Surrogate-model predictions

Crystal	Method	Remark	Work of separation [J/m²]
Na(110) on CaMoO4(112) (scheelite type)	ML-r2SCAN+rVV10	this method failed a lab check: a work of adhesion's change between two substrates	0.71